Estimated by a model fitted to DFT

{"formula": "polar orthorhombic HfO2", "case": "interstitial Co next to interstitial O", "xc": "ML-predicted HSE06", "energy gain upon Co_i(+3) + O_i(0) → Co_i–O_i(+3) [eV]": 0.27}